Within ML-r²SCAN, trigonal As4 Ce1 Ni9 Re2 Ta3 (P-3m1) is found to have a figure of merit ρ_0λ of 25.8 ×10⁻¹⁶ Ω m².

Within ML-r²SCAN, orthorhombic Ga8 Ni3 Pt2 (Cmmm) is found to have an absorptive part of the interband relative permittivity at 2 eV of 11.6.

Within ML-r²SCAN+rVV10 shifted to the HSE06 gap, rhombohedral Cs2 F6 In1 K1 (R-3) is found to have a real part of the refractive index at 589 nm with the electric field perpendicular to c of 1.48.

Within ML-r²SCAN+rVV10, monoclinic Ba2 Ge1 O2 Te2 (P2_1/m) is found to have an estimated V(∂E_g^dir/∂V) of 1.93 eV.

Within ML-r²SCAN+rVV10, monoclinic C7H5ClN4O (P2_1/c) is found to have an estimated V(∂E_g^dir/∂V) of 1.00 eV.

Within ML-r²SCAN+rVV10, CdGeSbAs (I212121) is found to have a lattice vibrational free energy at 600 K of -196 meV/atom.

Within ML-HSE, monoclinic As14 Ba2 In6 K2 Sr9 (C2/c) is found to have an estimated minimum vertical gap between the valence and conduction bands of 1.22 eV.

tetragonal Nb1 O5 Ta1 (P4/n) was studied in ML-HSE, where its electronic polarisability equals 12.8 Å³ per formula unit.